Estimates from a network trained on simulations for known or invented materials (not calculations).

* R-3m CuAlO2(11-20) on P-3m1 AgScSe2(0001), fit 2: ML-r2SCAN+rVV10 with HSE06 band edges valence offset (film less substrate) -1.22 eV
* tetragonal CuAlSe2(103)/cubic Rb2Se(111) heterojunction, lattice match 2: ML-r2SCAN+rVV10 with HSE06 band edges valence offset (film less substrate) -1.27 eV
* orthorhombic BaAu2P4(001)/orthorhombic ScAlO3(001) heterojunction: ML-r2SCAN+rVV10 with HSE06 band edges valence offset (film less substrate) 3.30 eV
* hexagonal BN(0001)/cubic Si(110) heterojunction: ML-r2SCAN+rVV10 with HSE06 band edges valence offset (film less substrate) -1.65 eV
* orthorhombic YScO3(100)/rhombohedral Al4C3(0001) heterojunction: ML-r2SCAN+rVV10 with HSE06 band edges valence offset (film less substrate) -2.84 eV
* cubic NaBr(100)/monoclinic La2SiO5(10-1) heterojunction, lattice match 2: ML-r2SCAN+rVV10 with HSE06 band edges valence offset (film less substrate) 0.18 eV
* Fm-3m Ar(110) on F-43m AlSb(100): ML-r2SCAN+rVV10 with HSE06 band edges valence offset (film less substrate) -6.08 eV
* rhombohedral LaAlO3(11-20)/RbO(111) (Cmce) heterojunction: ML-r2SCAN+rVV10 with HSE06 band edges valence offset (film less substrate) -3.38 eV
* orthorhombic P(010)/cubic NaI(100) heterojunction: ML-r2SCAN+rVV10 with HSE06 band edges valence offset (film less substrate) 1.54 eV
* cubic Ar(111)/hexagonal BaAl2O4(0001) heterojunction: ML-r2SCAN+rVV10 with HSE06 band edges valence offset (film less substrate) -4.30 eV
* Fd-3m Bi2Sn2O7(110) on P3221 SiO2(10-11), fit 2: ML-r2SCAN+rVV10 with HSE06 band edges valence offset (film less substrate) 1.58 eV
* R-3m RbYS2(10-14) on P42/mnm SnO2(110): ML-r2SCAN+rVV10 with HSE06 band edges valence offset (film less substrate) 2.17 eV
* orthorhombic CuSbS2(001)/hexagonal MoS2(0001) heterojunction, lattice match 2: ML-r2SCAN+rVV10 with HSE06 band edges valence offset (film less substrate) 0.03 eV
* cubic Cu3TaS4(110)/orthorhombic PtF4(100) heterojunction, lattice match 3: ML-r2SCAN+rVV10 with HSE06 band edges valence offset (film less substrate) 1.32 eV
* cubic RbMnF3(100)/tetragonal Cu2CdSnTe4(001) heterojunction: ML-r2SCAN+rVV10 with HSE06 band edges valence offset (film less substrate) -1.59 eV
* monoclinic HfSe3(001)/monoclinic La2Si2O7(001) heterojunction: ML-r2SCAN+rVV10 with HSE06 band edges valence offset (film less substrate) 1.56 eV
* cubic Rb2TeCl6(110)/cubic CsPbF3(100) heterojunction: ML-r2SCAN+rVV10 with HSE06 band edges valence offset (film less substrate) -1.90 eV
* orthorhombic Li3PO4(100)/cubic MgS(100) heterojunction: ML-r2SCAN+rVV10 with HSE06 band edges valence offset (film less substrate) -2.80 eV
* P-4m2 CdZnTe2(100) [zincblende (110)] on I-4 ZnGa2S4(100): ML-r2SCAN+rVV10 with HSE06 band edges valence offset (film less substrate) 1.67 eV
* Fm-3m SrS(100) on I41/amd YVO4(100): ML-r2SCAN+rVV10 with HSE06 band edges valence offset (film less substrate) 2.91 eV
* trigonal Pr2O2S(01-11)/trigonal BaMg2Bi2(0001) heterojunction, lattice match 2: ML-r2SCAN+rVV10 with HSE06 band edges (remark: 4f levels left out) valence offset (film less substrate) -2.90 eV
* rhombohedral La4Ti3O12(10-14)/tetragonal CuInSe2(110) heterojunction, lattice match 2: ML-r2SCAN+rVV10 with HSE06 band edges valence offset (film less substrate) -2.55 eV
* R-3 ZnSnF6(01-12) on Pm-3m SrZrO3(110): ML-r2SCAN+rVV10 with HSE06 band edges valence offset (film less substrate) -3.00 eV
* P-6m2 InSe(0001) on P-3m1 SrMg2As2(0001): ML-r2SCAN+rVV10 with HSE06 band edges valence offset (film less substrate) -1.29 eV
* rhombohedral Bi2Se3(0001)/cubic NaBr(110) heterojunction: ML-r2SCAN+rVV10 with HSE06 band edges valence offset (film less substrate) 1.08 eV
* monoclinic ZnV2O6(201)/orthorhombic SiS2(100) heterojunction: ML-r2SCAN+rVV10 with HSE06 band edges valence offset (film less substrate) -1.99 eV
* orthorhombic ZrO2(110)/orthorhombic Ge2ON2(110) heterojunction: ML-r2SCAN+rVV10 with HSE06 band edges valence offset (film less substrate) -0.63 eV
* orthorhombic RbO(011)/tetragonal InGaP2(001) [zincblende (100)] heterojunction: ML-r2SCAN+rVV10 with HSE06 band edges valence offset (film less substrate) -0.20 eV
* cubic LiH(100)/tetragonal Ga2AsP(001) [zincblende (100)] heterojunction: ML-r2SCAN+rVV10 with HSE06 band edges valence offset (film less substrate) -1.73 eV
* triclinic Mg2V2O7(001)/tetragonal ScVO4(101) heterojunction, lattice match 3: ML-r2SCAN+rVV10 with HSE06 band edges valence offset (film less substrate) -0.38 eV
* cubic Cs2GeF6(111)/cubic MgAl2O4(100) heterojunction: ML-r2SCAN+rVV10 with HSE06 band edges valence offset (film less substrate) -2.79 eV
* cubic LiBr(100)/tetragonal Dy2O2Te(101) heterojunction: ML-r2SCAN+rVV10 with HSE06 band edges (remark: 4f levels left out) valence offset (film less substrate) -2.65 eV